Values estimated by a neural network for possibly hypothetical materials

Ba2SrMoO6 (C2/m) | ML-DFT-HSE06 | RI: 2.03
VRu2O2F6 (C2/c) | ML-r2SCAN+U and HSE06 | band strength A of the most intense IR absorption: 2247 km/mol
Sr8PtZn4 (R-3m) | ML-DFT-r2SCAN | bulk modulus: 21 GPa
Al3Au7 (C2/m) | ML-DFT-r2SCAN | ε″ (interband, 3 eV): 9.7
PbTiO4 (P42/m) | ML-DFT-r2SCAN | summed IR intensity ΣI_IR: 7829 km/mol
CdAl2SeS3 (P1) | ML-DFT-r2SCAN | magnitude of the hydrostatic piezoelectric coefficient d_h: 0.29 pC/N
Sr2NI(10-14) (R-3m) on a HfO2(100) (P42/nmc) substrate | ML-r2SCAN+rVV10 | dipole potential step across the interface: -1.03 eV
Sr2Pd3TiGe4 (P-4m2) | ML-DFT-r2SCAN | v_F,rms: 4.74 ×10⁵ m/s